Machine-learning estimates, not calculations

According to surrogate r²SCAN, W hopping between interstitial positions in rutile titanium dioxide (4+ charge state) has a migration barrier of 1.75 eV. At the surrogate HSE level, B on Al's site next to interstitial Mn in wurtzite AlN [P63mc] (remark: shallow levels aren't counted) shows a transition level above valence band (+3/+2) of 1 eV. At the ML-estimated HSE level, As on C's site next to interstitial Ni in C [Fd-3m] (remark: shallow levels aren't counted) shows a transition level above valence band (+1/0) of 2.64 eV. At the surrogate r²SCAN level, Ru hopping between interstitial positions in zinc-blende ZnS (4+ charge state) shows a migration barrier of 1.55 eV. According to surrogate HSE, the vacancy–In complex (VAs–InB) in cubic boron arsenide (remark: shallow levels aren't counted) has a transition level below conduction band (0/-1) of 0.7 eV. According to ML-HSE, the vacancy–Si complex (VMo–SiMo) in 2H-molybdenum disulfide [P6_3/mmc, hexagonal] (remark: shallow levels aren't counted) has a transition level above valence band (-2/-3) of 1.25 eV. At the ML-predicted HSE level, the H–Sc complex (H_i–Sc_Si) in 4H-silicon carbide [P6_3mc, hexagonal] shows a binding energy (positive if they attract) (between neutral defects) of 3.55 eV. According to estimated HSE, the N–Bi complex (NGe–BiGe) in Ge (germanium) has a binding energy (positive if they attract) (Bi_Ge(+1) + N_Ge(-1) → Bi_Ge–N_Ge(0)) of 1.32 eV. At the ML-HSE level, C on Ga's site next to interstitial K in wurtzite GaN [P63mc] shows a binding energy (positive if they attract) (Fermi level at the valence band's top) of 0.13 eV. At the ML-estimated HSE level, the vacancy–C complex (VSi–CO) in α-quartz silica (remark: shallow levels aren't counted) shows a transition level below conduction band (+1/0) of 3.94 eV. At the ML-predicted HSE level, the P–Ag complex (PZn–AgZn) in ZnO (zinc oxide) shows a binding energy (positive if they attract) (between neutral defects) of 2.27 eV. At the ML-estimated HSE level, S on O's site next to Zn on Sn's site in rutile SnO2 [P42/mnm] shows a binding energy (positive if they attract) (S_O(+4) + Zn_Sn(0) → S_O–Zn_Sn(+4)) of 4.73 eV. At the ML-estimated HSE level, the Cr–F complex (Cr_i–F_O) in baddeleyite (zirconia) (remark: shallow levels aren't counted) shows a transition level above valence band (+3/+2) of 2.52 eV. At the surrogate HSE level, In-vacancy-assisted migration of In-site Sr in bixbyite indium oxide (4- charge state) shows a migration barrier of 2.23 eV. According to ML-predicted HSE, the Ta–La complex (TaAl–LaAl) in sapphire (alumina) (remark: shallow levels aren't counted) has a transition level above valence band (+3/+2) of 0.12 eV. According to surrogate HSE, Zn-vacancy-assisted migration of Zn-site W in ZnTe (zinc telluride) (1- charge state) has a migration barrier of 1.8 eV.